Estimates for ideal, clean interfaces

LiGa (100) on TiSe₂ (0001)
functional: ML-predicted r²SCAN+rVV10
work of separation per unit area: 0.82 J m-2

Rh (111) on ScNi₂ (110)
functional: ML-predicted r²SCAN+rVV10
work of separation per unit area: 4.8 J m-2